Learned estimates of DFT results (not calculations):

Sr₀.₅Pb₀.₅HfO₃/BiLuO₃ interface on BaSnO₃(001) / an ML model of a dielectric-dependent hybrid+SOC (remark: this method failed a lab check) / electron barrier from the first layer into the second -0.52 eV
PbTi₀.₅Ge₀.₅O₃/Ba₀.₅Pb₀.₅HfO₃ interface on SrTiO₃(001) / an ML model of a dielectric-dependent hybrid+SOC (remark: this method failed a lab check) / electron barrier from the first layer into the second 0.39 eV